- interface between TiAl and Ga₂AsSb (001): ML-r2SCAN interface energy E_int 0.5 J/m2
- interface between Hf₅Si₃ and Si (111), with interfacial Ca: ML-r2SCAN interface energy E_int 0.7 J/m2